Machine-learning estimates, not calculations

Task: estimate the ML-r2SCAN+rVV10 result for an A15 W(100)/AuSn(10-11) junction.
Answer: W_sep 3.15 J m⁻²

Task: estimate the ML-r2SCAN+rVV10 result for a ZrN(100)/InGaAs2(001) [zincblende (100)] junction (remark: this method failed a lab check: work of separation).
Answer: W_sep 1.2 J m⁻²

Task: estimate the ML-r2SCAN+rVV10 result for Pm-3m LaZn(110) on Pm-3m YbHg(100).
Answer: W_sep 2.02 J m⁻²

Q: What does ML-r2SCAN+rVV10 give for an YTaO4(010)/ScAlO3(001) junction?
A: The W_sep is 1.56 J m⁻².

Task: estimate the ML-r2SCAN+rVV10 result for a Cu3Au(111)/RuAs2(001) junction (remark: this method failed a lab check: work of separation).
Answer: W_sep 2.28 J m⁻²

Q: What does ML-r2SCAN+rVV10 give for a Cu3Al(100)/Pd2B(010) junction?
A: The W_sep is 2.71 J m⁻².

Q: What does ML-r2SCAN+rVV10 give for P4/nmm ZrSiSe(001) on Imm2 Cu2GeTe3(010)?
A: The W_sep is 0.27 J m⁻².

Task: estimate the ML-r2SCAN+rVV10 result for Pt(001) on BeAl2O4(101) (olivine structure) (remark: this method failed a lab check: a work of adhesion's change between two substrates).
Answer: W_sep 1.72 J m⁻²

Q: What does ML-r2SCAN+rVV10 give for a RbF(100)/RbCl(110) junction?
A: The W_sep is 0.24 J m⁻².

Q: What does ML-r2SCAN+rVV10 give for Pm-3m LaPb3(110) on Pm-3m NiAl(111)?
A: The W_sep is 2.22 J m⁻².

Task: estimate the ML-r2SCAN+rVV10 result for a Hf(10-10)/Zr2InN(0001) junction.
Answer: W_sep 3.6 J m⁻²

Q: What does ML-r2SCAN+rVV10 give for Pm-3n Mo3Ga(110) on Pm-3m ZrRh3(100)?
A: The W_sep is 5.32 J m⁻².

Task: estimate the ML-r2SCAN+rVV10 result for a WB(001)/rhombohedral Al2O3(01-12) junction (remark: this method failed a lab check: work of separation).
Answer: W_sep 1.56 J m⁻²

Q: What does ML-r2SCAN+rVV10 give for a NiSi2(111)/ScPd3(100) junction?
A: The W_sep is 3.42 J m⁻².

Q: What does ML-r2SCAN+rVV10 give for Na(110)/β-silicon nitride-structured Si3N4(10−10) (remark: this method failed its lab check)?
A: The W_sep is 1.21 J m⁻².

Task: estimate the ML-r2SCAN+rVV10 result for La(111) on OsB2(110) (ruthenium diboride structure) (remark: this method has passed no lab check, and failed one on pairs that react).
Answer: W_sep 3.28 J m⁻²

Q: What does ML-r2SCAN+rVV10 give for a HfSi(001)/Pt(111) junction?
A: The W_sep is 4.88 J m⁻².

Q: What does ML-r2SCAN+rVV10 give for a Nb3B2(110)/Zr2InN(0001) junction?
A: The W_sep is 4.9 J m⁻².

Task: estimate the ML-r2SCAN+rVV10 result for a CuAu(101)/YNi2(111) junction.
Answer: W_sep 3.4 J m⁻²

Q: What does ML-r2SCAN+rVV10 give for Fm-3m YH2(111) on Cmce CoGe2(110)?
A: The W_sep is 2.26 J m⁻².

Task: estimate the ML-r2SCAN+rVV10 result for a BaCl2(100)/YNiBi(100) junction.
Answer: W_sep 0.83 J m⁻²

Q: What does ML-r2SCAN+rVV10 give for P6/mmm BaAg5(10-10) on I41/amd Sn(101)?
A: The W_sep is 1.36 J m⁻².

Q: What does ML-r2SCAN+rVV10 give for a Re(10-10)/RhSi(100) junction?
A: The W_sep is 3.89 J m⁻².

Task: estimate the ML-r2SCAN+rVV10 result for a V(100)/TaNi3(001) junction.
Answer: W_sep 4.6 J m⁻²

Q: What does ML-r2SCAN+rVV10 give for Nb(110) on SiO2(110) (rutile structure) (remark: this method failed a lab check: a work of adhesion's change between two substrates)?
A: The W_sep is 1.76 J m⁻².

Task: estimate the ML-r2SCAN+rVV10 result for a cubic ZnS(100)/Si(110) junction.
Answer: W_sep 1.58 J m⁻²

Q: What does ML-r2SCAN+rVV10 give for a Cu3Al(100)/V(100) junction?
A: The W_sep is 3.26 J m⁻².

Task: estimate the ML-r2SCAN+rVV10 result for a ZrSi(010)/TmAu(100) junction.
Answer: W_sep 2.83 J m⁻²

Task: estimate the ML-r2SCAN+rVV10 result for a PtSb(10-10)/SrNbO3(010) junction.
Answer: W_sep 1.42 J m⁻²

Task: estimate the ML-r2SCAN+rVV10 result for a V3B2(100)/Cu2SnTe3(010) junction.
Answer: W_sep 2.41 J m⁻²

Task: estimate the ML-r2SCAN+rVV10 result for a MgH2(100)/tetragonal BaTiO3(100) junction.
Answer: W_sep 1.04 J m⁻²

Task: estimate the ML-r2SCAN+rVV10 result for a Cr3Si(110)/HfMo2(110) junction.
Answer: W_sep 5.51 J m⁻²